A fitted model's guesses for known or invented materials

ML-r2SCAN+rVV10 with HSE06 band edges gives the Pt(100)–HfSe₂ monolayer interface (remark: this method failed a lab check) an E_c − E_F at the interface of 0.49 eV.
ML-r2SCAN+rVV10 with HSE06 band edges gives the Sb(0001)–PtSe₂ monolayer interface (remark: this method failed a lab check) an E_c − E_F at the interface of 0.41 eV.
ML-r2SCAN+rVV10 with HSE06 band edges gives the NiSi₂(110)–ZrNCl monolayer interface (remark: this method failed a lab check) an E_c − E_F at the interface of 0.27 eV.
ML-r2SCAN+rVV10 with HSE06 band edges gives monolayer MoTe2 on PdTe2 (remark: this method failed a lab check) an E_c − E_F at the interface of 0.84 eV.
ML-r2SCAN+rVV10 with HSE06 band edges gives the RhTe₂–MoSi₂N₄ monolayer interface (remark: this method failed a lab check) an E_c − E_F at the interface of 1.43 eV.
ML-r2SCAN+rVV10 with HSE06 band edges predicts that the Nb₂CS₂–SnO monolayer interface (remark: this method failed a lab check) has an E_c − E_F at the interface of 3.14 eV.
ML-r2SCAN+rVV10 with HSE06 band edges gives the Bi(0001)–ZrS₂ monolayer interface (remark: this method failed a lab check) an E_c − E_F at the interface of 0.25 eV.
ML-r2SCAN+rVV10 with HSE06 band edges gives the In(101)–WSSe monolayer (S side down) interface (remark: this method failed a lab check) an E_c − E_F at the interface of 0.25 eV.
ML-r2SCAN+rVV10 with HSE06 band edges predicts that the Ti(0001)–PbI₂ monolayer interface (remark: this method failed a lab check) has an E_c − E_F at the interface of 1.24 eV.
ML-r2SCAN+rVV10 with HSE06 band edges gives monolayer ZrNCl on Sn(101) (remark: this method failed a lab check) an E_c − E_F at the interface of 0.18 eV.
ML-r2SCAN+rVV10 with HSE06 band edges predicts that the ZrSiTe–SnS monolayer interface (remark: this method failed a lab check) has an E_c − E_F at the interface of 1.72 eV.
ML-r2SCAN+rVV10 with HSE06 band edges predicts that the TaC(100)–PbI₂ monolayer interface (remark: this method failed a lab check) has an E_c − E_F at the interface of -0.49 eV.